ML estimates for real and hypothetical materials (not first-principles results):

Task: estimate the ML-r2SCAN result for SrGaAl5 (P4/mmm).
Answer: ε$_{2}$ at 1 eV excluding the intraband (Drude) term 42